These calculated values have been blurred a little, so none is exact.

The value we adopt for the approximate r2SCAN meta-GGA barrier to long-range migration in three dimensions of vacancy-assisted diffusion of substitutional fluorine on oxygen sites in zircon-type HfSiO4 (I41/amd, singly positive) is about 4.47 eV.
Estimated upper bound to the energy barrier for migration in three dimensions for Be migration by the interstitial mechanism in ZnO (P63mc, wurtzite, charge +2) (approximate r2SCAN meta-GGA): about 1.3 eV.
In this work, the upper bound to the energy barrier for migration in three dimensions for zirconium interstitial migration in zircon-type HfSiO4 (I41/amd, net charge +4) at the approximate r2SCAN meta-GGA level is about 2.77 eV.
Question: For a (10-11) Ru GB with C solute in interstitial void 2, what is the grain boundary segregation energy per defect in approximate r2SCAN (Ansatz, on a learned potential's structure, mesh ang: 32)? Answer: -1.0 eV.
In approximate r2SCAN meta-GGA, the lowest energy found at a separation of 5.68 Å relative to the nearest-neighbor pair (charge state +2) associated with the As(Ge)-As(Ge) associate in diamond-cubic Ge (Fd-3m) is -0.40 eV.
For the Sb-doped a-Ti0.50Si0.50/Si contact (sample 14, dopant on Si site 4 in plane 3, with 4 Si neighbors), approximate r2SCAN (VASP, relaxed) gives the E_seg relative to the bulk as about -0.84 eV.
The table lists the approximate PBE0 trap level E_t − E_v (2−/3−) for the V(Ca)-Na(Ca) associate in α-CaF2 (remark: Na_Ca–v_Ca(-3) may not be converged) as 3.62 eV.
For ML SnS contacted by 1T-TaSe2, approximate r2SCAN+rVV10 gives the W_ad (unrelaxed) as 0.8 J m⁻².
